Wherever a method is named below, the value is a machine-learned estimate of what it would give, not a calculation or measurement. Some random noise has been added.

Modelling the Ag interstitial next to Ta occupying one Ge site in SiGe, ordered as zinc blende (the real alloy is random) with estimated HSE06, one finds that the binding energy (energy released when two neutral defects form a neutral pair) is 0.8 eV.
The short answer is that the estimated r2SCAN relaxed separation work for the Cu3Au(111)/CrB-type VB(101) boundary decorated with 5.9 C atoms per square nanometre (remark: not checked against measurements) is 2.1 J/m2.
The short answer is that the estimated r2SCAN interface segregation energy (referenced to the dopant inside the semiconductor, negative if the best interface site attracts it) for a single Te atom replacing Ge at an interface site in the Mo8P5 (relaxed from COD 1527600)/Ge(001) stack (remark: an idealized interface) is -2.5 eV.
Applied to Ti2Cu3 (relaxed from COD 1525232) on Si(110) with an extra S atom between lattice sites at the interface (remark: an idealized interface), estimated r2SCAN gives the segregation energy (energy change on moving the dopant from inside the semiconductor to its most stable interface site) as -2.6 eV.
With the estimated r2SCAN functional, the segregation energy per dopant atom for an interstitial C atom where Bi (arsenic type) meets SiGe(001) (remark: an idealized interface) works out to -0.60 eV.
Our estimated HSE06 estimate of the binding energy (energy released when two neutral defects form a neutral pair) for the Se-on-O substitution immediately neighbouring Ni at an interstitial site in HfSiO4 (I41/amd) is about 0.63 eV.
Applied to Na at a site normally held by W and one Ga atom in place of a host W atom in adjacent positions in the monolayer WSe2 lattice, estimated HSE06 gives the pairing energy (isolated neutral defects minus neutral pair, positive if bound) as 1.1 eV.
Entry for Be(0001) on Nb-ended aluminium diboride-type NbB2(0001) with 5.2 atoms/nm² of N where the two meet (remark: this method has passed no lab check, and failed one on pairs that react): estimated r2SCAN+rVV10 relaxed separation work = 3.9 J/m².
For reference, the estimated HSE06 binding energy (neutral pair relative to its separate neutral parts, positive if bound) for Ga at a site normally held by Ca adjacent to Se occupying one F site in CaF2 is 6.21 eV.
